Properties predicted by machine learning for real and hypothetical materials:

Within ML-r2SCAN, Re2Ir3Al in Cmmm is found to have a predicted band-gap energy of 0.0 eV. the KZr5O2N4 (0001) surface in R-3m was studied in ML-r2SCAN, where its surface formation energy equals 0.3 J m-2. A sulfur-on-praseodymium antisite in tetragonal BaFePr2S5 in I4/mcm, No. 140 was studied in ML-r2SCAN+rVV10 with HSE06 band edges (remark: further charges may be stable; 4f levels left out), where its transition level ε(0/-) measured from the VBM equals 0.5 eV. Within ML-r2SCAN, NaTbPm4Cr2O14 in P-1 is found to have a mh* of 7 m_0.